Surrogate-model predictions

compound; method; remark; work of separation (WoS) [J m-2]
Mo3Al2C(100) [P4132]/mercuric iodide (001) [P42/nmc] junction; estimated r²SCAN+rVV10; this method failed a lab check: work of separation; 1.29
HfRu(110) [Pm-3m]/ZrGeTe4(010) [Cmc21] junction; estimated r²SCAN+rVV10; this method failed a lab check: work of separation; 1.83